Machine-learning estimates, not calculations

With ML-predicted r2SCAN+rVV10, we obtain for P63/mmc Cd(0001) on P63mc BeO(0001)B (remark: this method failed a lab check: work of separation) a work of separation of 0.6 J/m².
Calculations on CuPd(110) on ZrO2-ended BaZrO3(001) (cubic perovskite structure) with ML-predicted r2SCAN+rVV10 (remark: this method failed a lab check: a work of adhesion's change between two substrates) yield a work of separation of 1.4 J/m².
With ML-predicted r2SCAN+rVV10, we obtain for Ni3P(110) covered by Ir3Ge7(110) a work of separation of 2.3 J/m².
Calculations on NaMgAs(101) covered by MoO3(100) with ML-predicted r2SCAN+rVV10 yield a work of separation of 1 J/m².
With ML-predicted r2SCAN+rVV10, we obtain for Mn2Au(001) covered by IrO2(110) a work of separation of 4.4 J/m².
Calculations on NdRhO3(001) covered by Ge(110) with ML-predicted r2SCAN+rVV10 yield a work of separation of 2.1 J/m².
With ML-predicted r2SCAN+rVV10, we obtain for Pm-3m NbRh3(100) on I-4 Zr3Te(110) a work of separation of 5.2 J/m².
With ML-predicted r2SCAN+rVV10, we obtain for Hf5Te4(110) covered by YAg(110) a work of separation of 1.5 J/m².